{"compound": "Al5Fe3Ag3Pd12", "space_group": "P31m", "method": "ML-r²SCAN+rVV10", "energy of formation [eV per atom]": -0.45}
{"compound": "tetragonal Hf2TaSi2", "space_group": "P4/mbm", "method": "ML-r2SCAN", "remark": "without LO-TO splitting", "top optical phonon [cm⁻¹]": 440}
{"compound": "Cu(110)–BiOBr monolayer interface", "method": "ML-r²SCAN+rVV10", "unrelaxed work of separation [J/m²]": 0.55}
{"compound": "Be3Pt on amorphous HfO2", "method": "ML-r2SCAN", "remark": "a learned potential made the glass; this method failed a lab check", "effective work function [eV]": 3.65}
{"compound": "TaN(110)–Sb2Te3 monolayer interface", "method": "ML-r²SCAN+rVV10 with HSE06 band edges", "remark": "this method failed a lab check", "electron barrier [eV]": -0.16}
{"compound": "amorphous Ge15Si17Te68", "method": "an ML model of a learned potential", "density [g/cm³]": 4.75}
{"compound": "triclinic BaSb2O5", "space_group": "P-1", "method": "ML-r2SCAN", "predicted band gap [eV]": 2.55}
{"compound": "CsKGeTeS2", "space_group": "C2/m", "method": "ML-r²SCAN+rVV10", "hole mass [m_e]": 1.41}